Properties predicted by machine learning for known or invented materials (not simulated directly).

[ML-r2SCAN+rVV10] amorphous Te0.42Ge0.29Ga0.17Si0.12 (remark: a learned potential made the glass): formation energy = -0.04 eV/atom
[ML-r2SCAN+rVV10] CuZn(110) on TiSi2(111) (C49 structure) (remark: this method failed a lab check): W_sep = 2.24 J m-2
[ML-r2SCAN+rVV10] amorphous Hf54Ti24Cr22 oxide (remark: a learned potential made the glass): modulus of elasticity = 119 GPa
[ML-r2SCAN+rVV10 with HSE06 band edges] Pm-3m MgAg(110) on an I4/mmm Ba2ZrO4(001) substrate (remark: this method failed a lab check): Schottky barrier Φn = 0.96 eV